ML-r²SCAN+rVV10 predicts that monolayer GaTe on Pd(110) has a work of separation without relaxation of 1.6 J/m^2. ML-r²SCAN+rVV10 predicts that 1L α-In<sub>2</sub>Se<sub>3</sub> (tetrahedral In down) supported on Pt<sub>3</sub>Sn (111) has a work of separation without relaxation of 0.5 J/m^2. ML-r²SCAN+rVV10 predicts that monolayer ZrSe2 on 1T-TaSe2 has a work of separation without relaxation of 0.3 J/m^2. ML-r²SCAN+rVV10 predicts that monolayer SnSe on Co(0001) has a work of separation without relaxation of 2.3 J/m^2. ML-r²SCAN+rVV10 gives monolayer α-In2Se3 (tetrahedral In down) on Hf(10-10) a work of separation without relaxation of 5.9 J/m^2. ML-r²SCAN+rVV10 predicts that monolayer PtTe2 on Ni(111) has a work of separation without relaxation of 1.7 J/m^2. ML-r²SCAN+rVV10 gives 1L MoSSe (S side down) supported on ZrSiTe a work of separation without relaxation of 0.3 J/m^2. ML-r²SCAN+rVV10 gives 1L GaTe supported on TaN (100) a work of separation without relaxation of 1.3 J/m^2. ML-r²SCAN+rVV10 predicts that 1L SnS<sub>2</sub> supported on Zn (10-10) has a work of separation without relaxation of 0.5 J/m^2. ML-r²SCAN+rVV10 gives 1L α-In<sub>2</sub>Se<sub>3</sub> (octahedral In down) supported on Mo (111) a work of separation without relaxation of 4.3 J/m^2. ML-r²SCAN+rVV10 gives monolayer antimonene on Ga(010) a work of separation without relaxation of 1.0 J/m^2. ML-r²SCAN+rVV10 predicts that monolayer ZrS2 on Mo(111) has a work of separation without relaxation of 2.6 J/m^2. ML-r²SCAN+rVV10 predicts that 1L WS<sub>2</sub> supported on TaC (100) has a work of separation without relaxation of 0.6 J/m^2. ML-r²SCAN+rVV10 predicts that 1L WSSe (Se side down) supported on Au (111) has a work of separation without relaxation of 0.6 J/m^2. ML-r²SCAN+rVV10 predicts that 1L antimonene supported on Os (10-10) has a work of separation without relaxation of 3.1 J/m^2. ML-r²SCAN+rVV10 gives monolayer PdSe2 on Ni(111) a work of separation without relaxation of 2.6 J/m^2. ML-r²SCAN+rVV10 predicts that 1L GaTe supported on Os (0001) has a work of separation without relaxation of 1.2 J/m^2. ML-r²SCAN+rVV10 gives monolayer MoSe2 on Rh(100) a work of separation without relaxation of 1.6 J/m^2. ML-r²SCAN+rVV10 gives 1L MoSe<sub>2</sub> supported on TiTe<sub>2</sub> a work of separation without relaxation of 0.3 J/m^2. ML-r²SCAN+rVV10 gives 1L WSSe (S side down) supported on Ti<sub>2</sub>CCl<sub>2</sub> a work of separation without relaxation of 0.3 J/m^2. ML-r²SCAN+rVV10 predicts that 1L MoSe<sub>2</sub> supported on Zr (0001) has a work of separation without relaxation of 2.2 J/m^2. ML-r²SCAN+rVV10 predicts that 1L PbI<sub>2</sub> supported on Nb (110) has a work of separation without relaxation of 2.3 J/m^2. ML-r²SCAN+rVV10 predicts that 1L PdS<sub>2</sub> supported on Ni (111) has a work of separation without relaxation of 2.0 J/m^2. ML-r²SCAN+rVV10 gives 1L phosphorene supported on Ru (11-20) a work of separation without relaxation of 6.1 J/m^2.